Rough figures, taken from calculations and perturbed at random

## bixbyite In2O3, one C atom in place of a host O atom next to the Mo-on-In substitution
approximate HSE06 results
remark: a level of C_O–Mo_In may be missing
binding energy (positive if they attract) (C_O(+2) + Mo_In(+1) + 2 e⁻ → C_O–Mo_In(+1)): 1.82 eV

## zinc-blende BN, Be occupying one B site next to the V_B defect
approximate HSE06 results
remark: Be_B–v_B can rearrange into a lower defect
pair binding energy (Be_B(-1) + v_B(+1) → Be_B–v_B(0)): 0.63 eV